ReTe₂F₁₂ (space group No. 43) | ML-r2SCAN+rVV10 shifted to the HSE06 gap | onset of direct absorption at 1 per μm 4.33 eV